{"compound": "ThTe(110)/BAs(110) interface", "method": "ML-r2SCAN+rVV10", "remark": "this method failed a lab check", "work of separation [J/m²]": 1.7}
{"compound": "Ba4Al2NbS9", "space_group": "P321", "method": "ML-r²SCAN", "m_e* [m_e]": 5}
{"compound": "LaPt2Te2", "space_group": "I4/mmm, no. 139", "system": "(1 0 3) face", "method": "ML-r²SCAN", "workfunction [eV]": 4.1}
{"compound": "Ba2LaInSe5", "space_group": "Cmc21, no. 36", "system": "temperature: 300", "method": "ML-r²SCAN", "isotropic average of the lattice thermal conductivity tensor at 300 K without isotopic disorder (phonon Boltzmann equation, r2SCAN meta-GGA) [W/(m·K)]": 1.3}
{"compound": "a-SiO2/Ir3Cd interface", "method": "ML-r²SCAN", "remark": "a learned potential made the glass", "unrelaxed W_sep [J/m²]": 0.4}
{"compound": "Sr3RhCu3", "space_group": "C2/m, no. 12", "method": "ML-r²SCAN", "formation energy [eV atom⁻¹]": -0.1}
{"compound": "In0.25Ga0.75Sb–Al0.875Ga0.125As0.3125Sb0.6875 heterointerface, (001) orientation, at the in-plane lattice constant of GaAs", "method": "ML-HSE06 + SOC", "remark": "this method failed a lab check", "valence band step from Al0.875Ga0.125As0.3125Sb0.6875 to In0.25Ga0.75Sb [eV]": 0.8}
{"compound": "a-ZrO2/WTl interface", "method": "ML-r²SCAN", "remark": "a learned potential made the glass; this method failed a lab check", "effective work function [eV]": 4.1}
{"compound": "In0.125Ga0.875As/Al0.125Ga0.875As0.6875Sb0.3125 on GaSb(001)", "method": "ML-HSE06 + SOC", "remark": "this method failed a lab check", "valence band step from Al0.125Ga0.875As0.6875Sb0.3125 to In0.125Ga0.875As [eV]": -0.1}
{"compound": "ScAl3C3", "space_group": "I-43m", "method": "ML-r2SCAN+rVV10", "predicted band gap [eV]": 0.6}
{"compound": "SiGe(100) with a RhBi overlayer", "method": "ML-r2SCAN with HSE06 band edges", "remark": "this method failed a lab check", "Schottky barrier Φ_n [eV]": 0.8}
{"compound": "MgIr3", "space_group": "P63/mmc, no. 194", "method": "ML-r2SCAN, quasi-harmonic to first order", "α_V/3 at 300 K (r2SCAN) [×10⁻⁶ K⁻¹]": 8}
{"compound": "CsLaIr", "space_group": "Cmcm", "method": "ML-r²SCAN", "shear elastic modulus [GPa]": 7}
{"compound": "Na5ErMo4O16", "space_group": "I41/a, no. 88", "method": "ML-HSE06", "remark": "4f levels left out", "predicted band gap [eV]": 5.4}
{"compound": "Sr6Ni2Cu", "space_group": "Immm, no. 71", "method": "ML-r²SCAN", "ħω_p [eV]": 2.0}
{"compound": "a-GeSb", "method": "ML-r2SCAN with HSE06's shift", "remark": "a learned potential made the glass; this method failed a lab check", "predicted Tauc gap [eV]": 0.3}
{"compound": "MgAg2Ga5", "space_group": "Pbam", "method": "ML-r²SCAN", "ħω_p [eV]": 7.6}
{"compound": "Ir3In on amorphous SiO2", "method": "ML-r²SCAN", "remark": "a learned potential made the glass", "unrelaxed W_sep [J/m²]": 0.3}
{"compound": "a-Ga–Al–O–N (34.5 at.% Ga, 9.2 at.% Al, 38.3 at.% O and 18 at.% N)", "method": "ML-r²SCAN", "remark": "a learned potential made the glass", "predicted band gap E_g including band-tail states [eV]": 2.5}
{"compound": "a-Hf0.9Ti0.1O2/single-layer MoSe2 insulator-semiconductor interface", "method": "ML-r2SCAN with hybrid band edges", "remark": "a learned potential made the glass; this method failed a lab check", "conduction band step from MoSe2 to Hf0.9Ti0.1O2 [eV]": 1.5}
{"compound": "SrThNb2O8", "space_group": "C2, no. 5", "method": "ML-r2SCAN, quasi-harmonic to first order", "α_V/3 at 300 K (r2SCAN) [×10⁻⁶ K⁻¹]": 12}
{"compound": "Sr5Co6Sn3H3", "space_group": "P63, no. 173", "method": "ML-r2SCAN, from the Fermi surface", "⟨ω_p⟩ [eV]": 1.2}
{"compound": "amorphous Sb62La38 oxynitride with 23% N", "method": "ML-r²SCAN", "remark": "a learned potential made the glass", "predicted band gap E_g including band-tail states [eV]": 2.4}
{"compound": "Cs3Y2ScSe6", "space_group": "C2/m, no. 12", "method": "ML-r2SCAN and r2SCAN+rVV10", "static relative permittivity": 12}
{"compound": "Ba2RhH5", "space_group": "I4mm, no. 107", "system": "(1 1 6) face, from the bulk band edges", "method": "ML-r²SCAN", "E_vac − E_VBM [eV]": 2.8}
{"compound": "Ac2SnCl2", "space_group": "P-3m1", "method": "ML-r2SCAN+rVV10", "hole eff. mass [m_e]": 1.4}
{"compound": "Mn2CdSnSe2S2", "space_group": "Fmm2, no. 42", "method": "ML-GW (G0W0 from HSE06)", "predicted band gap [eV]": 1.8}
{"compound": "YMgAu4Al2", "space_group": "R-3m, no. 166", "method": "ML-r²SCAN", "ħω_p [eV]": 6.0}
{"compound": "Sc2S3", "space_group": "Fddd, no. 70", "method": "ML-r²SCAN", "remark": "without LO-TO splitting", "top zone-centre optical mode [cm⁻¹]": 371}
{"compound": "Ba2CoNpO6", "space_group": "Fm-3m", "method": "ML-r2SCAN+U", "m_e* [m_e]": 13}
{"compound": "BaP2", "space_group": "P21/m, no. 11", "system": "(2 0 -1) face", "method": "ML-r2SCAN+rVV10", "surface energy γ [J/m²]": 0.7}
{"compound": "BaHfS3", "space_group": "Pnma, no. 62", "system": "neutral S monovacancy, sulfur chemical potential at its upper limit", "method": "ML-r²SCAN", "formation energy [eV]": 3.6}